Estimated by a model fitted to DFT

With estimated r²SCAN+rVV10, we obtain for BaNbO₃(100) deposited on TaN(11-20) (P-62m) a work of separation per unit area of 2.26 J/m2.
Calculations on Nb₃Au(110) deposited on ThTe(110) with estimated r²SCAN+rVV10 yield a work of separation per unit area of 2.63 J/m2.
Calculations on P4/mmm CuAu(110) on Fm-3m TiC(100) with estimated r²SCAN+rVV10 yield a work of separation per unit area of 2.27 J/m2.
Calculations on Tl(0001) on HfO2(001) (baddeleyite structure) with estimated r²SCAN+rVV10 (remark: this method failed a lab check: a work of adhesion's change between two substrates) yield an interface separation energy of 0.56 J/m2.